Machine-learning estimates, not calculations

Compound & Functional & Remark & Interfacial work of separation [J/m²] \\
\hline
Au(001) on Nb2O5(111) (B-type pentoxide structure) & ML-r²SCAN+rVV10 & this method failed a lab check: a work of adhesion's change between two substrates & 0.6 \\
Cmcm NiB(010)/I4/mmm Mn2Au(001) & ML-r²SCAN+rVV10 & - & 3.1 \\
C2/c BiVO4(010)/Pnma Sr3SiO(010) & ML-r²SCAN+rVV10 & - & 1.6 \\
P63/mmc Sr(10-11)/C2 Ni5Ge3(110) & ML-r²SCAN+rVV10 & - & 2.1 \\